At the ML model of a dielectric-dependent hybrid+SOC level, β-Al0.25In0.5Ga1.25O3/β-In0.25Ga1.75O3 on β-Al0.5In0.5GaO3(−201) (remark: this method failed a lab check) shows a VBO (β-Al0.25In0.5Ga1.25O3 − β-In0.25Ga1.75O3) of 0.2 eV.

According to ML-r2SCAN+rVV10, amorphous Pb0.61Nb0.21Si0.18Ox (remark: a learned potential made the glass) has a ΔEf of -2.1 eV per atom.

According to ML-r2SCAN+rVV10, a fcc Al(110)/Mg2Al(101) (I4/mcm) junction (remark: this method failed a lab check) has a work of separation of 1.6 J/m².

At the ML-r2SCAN+rVV10 level, amorphous Si0.57H0.31Co0.12 (2.079 g/cc) (remark: a learned potential made the glass) shows a Young's modulus (Y) of 85 GPa.

According to ML-r2SCAN+rVV10, the (Mg_Sc + Sc_Mg) defect complex in Mg2Sc2Bi4P2S15 [Cc, no. 9] (charge: 0) has a total energy change on exchanging the positions of two nearby atoms of 0.3 eV.

At the ML-r2SCAN with hybrid band edges level, the GaN–a-La0.5Zr0.5O1.5N0.17 interface (remark: a learned potential made the glass; this method failed a lab check) shows a ΔEc (La0.5Zr0.5O1.5N0.17 minus GaN) of 1.5 eV.

According to ML-r²SCAN, Be15Ir5Rh5Au22 [P2/m, no. 10] has a predicted band-gap energy of 0.0 eV.

According to ML-r2SCAN+rVV10 with HSE06 band edges, orthorhombic KAs(001) covered by cubic ScPd3(110) (remark: this method failed a lab check) has a Schottky barrier Φn of 0.7 eV.

According to ML-r2SCAN+rVV10, Fm-3m Al(110) on P41212 SiO2(101) (remark: this method failed a lab check) has a work of separation of 2.0 J/m².

According to an ML model of a dielectric-dependent hybrid+SOC, the BiAlO3/LaScO3 heterojunction, strained to NdGaO3 (001) (remark: this method failed a lab check) has a VBO (BiAlO3 − LaScO3) of 0.6 eV.

At the ML-HSE06+SOC level, the ZnSe/In0.4375Ga0.5625As0.8125P0.1875 heterojunction, strained to Al0.125Ga0.875As (110) (remark: this method failed a lab check) shows a VBO (ZnSe − In0.4375Ga0.5625As0.8125P0.1875) of -1.0 eV.

At the ML-GW (G0W0 from r2SCAN) level, CdInPS [P3m1, no. 156] shows a predicted band-gap energy of 1.8 eV.